Output of a DFT surrogate:

ML-r²SCAN gives the RhPb/AlGaN2(10-10) interface an interfacial energy σ of 1.89 J m⁻².
ML-r²SCAN gives the Mo2C/β-Ga2O3(001) interface an interfacial energy σ of 2.19 J m⁻².